1. Ca₂TlZnP₃ (space group #64), at T = 300 K: ML-r²SCAN+rVV10 C_V per unit volume 1.70 MJ/(m³ K)
2. ScNb₃(PSe₄)₆ (space group #146): ML-r²SCAN + SOC spin splitting of the valence band 14.99 meV
3. Sr₂Zn₄Fe₁₄Si₃Pd₇ (space group #115): ML-r²SCAN optical reflectivity R at 650 nm 57.8 %
4. melt-quenched amorphous Ge₀.₇₈P₀.₂₂: ML-r²SCAN (remark: a learned potential made the glass) mean nearest-neighbour bond distance 2.464 Å
5. KGe₂Te₂AsS₉ (space group #62): ML-r²SCAN+rVV10 shifted to the HSE06 gap lowest photon energy with direct absorption coefficient α_dir ≥ 1 μm⁻¹ 2.60 eV
6. Hf₇Zr₇Si₂N₁₆ (space group #225): ML-r²SCAN zero-point energy (ZPE) 63.0 meV atom⁻¹
7. HfFe₂CoRh₉ (space group #29): ML-r²SCAN isochoric specific heat capacity (298 K) 0.241 J/g·K
8. CuAu₃Bi₂Se₂ (space group #115): ML-r²SCAN+rVV10 and r²SCAN maximum e_33 over all directions 0.23 C/m2
9. Tm₃Sc₄AlZn₄Ag₄ (space group #166): ML-r²SCAN imaginary part of the interband dielectric function at 0.75 eV 35.2
10. PdRh₂ (space group #12): ML-r²SCAN C33 395 GPa
11. Cu₃GaP₂ (space group #25): ML-r²SCAN+rVV10 net magnetic moment μ 0.000 μB per atom
12. Pt₅GeSi (space group #123): ML-r²SCAN optical reflectivity R at 633 nm 61.9 %
13. Ca₅Sn₂Bi (space group #140): ML-r²SCAN+rVV10 cell volume per atom 31.6 Å^3/atom
14. RaSr₂SnO (space group #123): ML-r²SCAN+rVV10 DOS(E_F) (with SOC) 0.0098 per eV per atom
15. TiN(100)/GaSb(100) interface, fit 2: ML-r²SCAN+rVV10 with HSE06 band edges (remark: this method failed a lab check) φ_Bp 0.07 eV
16. YAuAl4Ge2 (space group R-3m): ML-r²SCAN vibrational free energy at 298 K -8 meV atom⁻¹